Estimates only: a machine-learned model predicted what each named method would give, and no value below is a calculation or measurement. Some random noise has been added.

The predicted segregation energy per dopant atom for Mn at an interstitial site located at the Si(110)/NiSi2 boundary (remark: an idealized interface), using ML-predicted r²SCAN, is -1.65 eV.
Using ML-predicted HSE, we find that the pair binding energy for neutral pair from neutral constituents (positive = bound) for H on Ge's site next to interstitial Ta in diamond-cubic Ge (Fd-3m) is 2.7 eV.
Q: What is the ML-predicted r²SCAN interfacial work of separation (both surfaces relaxed, impurity retained by the one that binds it more strongly) for Sb(0001) in contact with TiSi2(001) (C54 structure) across an interface containing 5.1e14 O atoms per square centimetre (remark: not checked against measurements)? A: about 0.2 J/m^2.
ML-predicted r²SCAN minimum segregation energy (interface minus semiconductor interior, at the most favourable site) for an interface between Ca and Si(110) containing the F interstitial (remark: an idealized interface): -3.9 eV.
ML-predicted HSE puts the complex binding energy (positive if bound) for neutral defects for a defect pair of Mn on the Si site and Pd at an interstitial site in zinc-blende SiGe (F-43m, cubic, ordered alloy) at about 1.58 eV.
The entry for Na(110) on Al2O3(0001) (corundum structure) with an amount of H equivalent to 0.50 ML between them (remark: this method failed a lab check: a work of adhesion's change between two substrates) records the ML-predicted r2SCAN+rVV10 relaxed work of separation (impurity left on the energetically preferred surface) as 1.58 J/m^2.
We report the ML-predicted r²SCAN dopant segregation energy for Hf (hcp) on Si(110) with O at an interstitial site at the interface (remark: an idealized interface) as -1.7 eV.
In the case of a complex of a substitutional La atom and the F interstitial in Si-I, the binding energy E_b (neutral pair from neutral constituents, positive = bound) from ML-predicted HSE is 2.16 eV.
Density functional theory with ML-predicted r²SCAN puts the interfacial segregation energy for the In_Si substitutional defect at the interface of SiGe(001) with an overlayer of EuSi2 (remark: an idealized interface) at -0.8 eV.
